(0001) K$_3$YP$_2$O$_8$ surface (space group P-3m1) by ML-r2SCAN => specific surface energy 0.4 J/m2
(001) UO$_6$S surface (space group P-1) by ML-r²SCAN+rVV10 => specific surface energy 0.2 J/m2